crystal & symmetry & functional & maximum plasma frequency [eV] \\
\hline
tetragonal La$_3$Mg$_9$GaAg$_7$ & P4mm & ML-DFT-r2SCAN & 4.74 \\
monoclinic LaSr$_3$Pt$_2$ & C2/m & ML-r2SCAN+rVV10 & 2.37 \\